{"formula": "Zr dissolved in Al at 700 K", "xc": "ML-r2SCAN meta-GGA", "free energy of segregation to grain boundaries [eV]": -0.43}
{"formula": "Ge dissolved in Cu at 800 K", "xc": "ML-r2SCAN meta-GGA", "free energy of segregation to grain boundaries [eV]": -0.38}
{"formula": "Li dissolved in Ir at 850 K", "xc": "ML-r2SCAN meta-GGA", "free energy of segregation to grain boundaries [eV]": -0.35}
{"formula": "Tl dissolved in Cu at 900 K", "xc": "ML-r2SCAN meta-GGA", "free energy of segregation to grain boundaries [eV]": -0.72}
{"formula": "P dissolved in Rh at 650 K", "xc": "ML-r2SCAN meta-GGA", "free energy of segregation to grain boundaries [eV]": -1.47}
{"formula": "F in Pt at 900 K", "xc": "ML-r2SCAN meta-GGA", "free energy of segregation to grain boundaries [eV]": -0.57}
{"formula": "Rh in Mo at 600 K", "xc": "ML-r2SCAN meta-GGA", "free energy of segregation to grain boundaries [eV]": -1.25}
{"formula": "Co dissolved in Ti at 750 K", "xc": "ML-r2SCAN meta-GGA", "free energy of segregation to grain boundaries [eV]": -0.66}
{"formula": "P dissolved in Ni at 400 K", "xc": "ML-r2SCAN meta-GGA", "free energy of segregation to grain boundaries [eV]": -1.09}
{"formula": "N dissolved in Pd at 600 K", "xc": "ML-r2SCAN meta-GGA", "free energy of segregation to grain boundaries [eV]": -0.36}
{"formula": "Sr dissolved in Co (hcp) at 550 K", "xc": "ML-r2SCAN meta-GGA", "free energy of segregation to grain boundaries [eV]": -1.87}
{"formula": "Li dissolved in Ir at 700 K", "xc": "ML-r2SCAN meta-GGA", "free energy of segregation to grain boundaries [eV]": -0.36}